Estimates for ideal, clean interfaces

* I4/mcm Fe2B(001) on P2/c ScNbO4(110): ML-estimated r²SCAN+rVV10 (remark: this method failed a lab check: work of separation) work of separation W_sep 1.45 J/m²